Approximate values: calculated results with some random noise added.

In approximate HSE06, the ΔE<sub>v</sub> (Si<sub>0.5</sub>Ge<sub>0.5</sub> relative to Si) associated with the Si<sub>0.5</sub>Ge<sub>0.5</sub>-on-Si(110) heterojunction (remark: the alloy is an ordered stand-in) is 0.40 eV.
The short answer is that the approximate r2SCAN segregation energy from bulk Si for an interstitial oxygen impurity at the film-substrate interface of Si<sub>0.5</sub>Ge<sub>0.5</sub> on Si(111) (1.95×10¹⁴ per cm²) (remark: the alloy is an ordered stand-in) is -0.4 eV.
The approximate HSE06 number for the metastable (2-/1-) double acceptor level below the conduction band of Ga on Hf's site next to Ga on Hf's site in HfZrO4 (Pc, an ordered alloy) is about 4.25 eV.
With exchange and correlation described by approximate r2SCAN, the (1-/0) acceptor level above the valence band for the Mg-As pair (Mg<sub>Ga</sub>–As<sub>Ga</sub>) in zinc-blende GaAs (F-43m, cubic) is 0.57 eV.
In the approximate r2SCAN+rVV10 with HSE06 band edges description of a cubic CoSi<sub>2</sub> (110)/rhombohedral LaAlO<sub>3</sub> (11-20) stack (remark: this method failed a lab check: a barrier's change between two metals on one substrate), the Schottky barrier Φ<sub>n</sub> is about 1.21 eV.
Applied to vacancy-assisted diffusion of substitutional Sc on Zr sites in monoclinic ZrO<sub>2</sub> (P2<sub>1</sub>/c, monoclinic, charge state -5) (remark: The guest and the vacancy have formal charges of one sign, so they may repel, and be kept together only by the definition), approximate HSE06 gives the highest transition-state energy among solute hops as about 2.6 eV.
For the energy at the Al site in bulk In<sub>0.5</sub>Al<sub>0.5</sub>P relative to the main interface site of Sn_Al, Sn_Ga or Sn_In at the In<sub>0.5</sub>Al<sub>0.5</sub>P/In<sub>0.5</sub>Ga<sub>0.5</sub>P(001) interface (1.55×10¹⁴ per cm²), approximate r2SCAN yields 0.06 eV.
In the approximate r2SCAN description of vacancy-assisted diffusion of substitutional Mn on Cu sites in fcc Cu (Fm-3m, cubic), the vacancy formation energy is about 1.03 eV.
Based on approximate HSE06, the 3D migration barrier for Ag migration by the interstitial mechanism in Sc2O3 (Ia-3, bixbyite, charge +1) is estimated at 1.13 eV.
With the approximate r2SCAN with HSE06 band edges functional, the Schottky barrier Φ<sub>p</sub> for a Fe<sub>3</sub>Si/Si (111) Schottky contact, with Ti segregation (remark: this method failed its lab check) works out to about 0.86 eV.
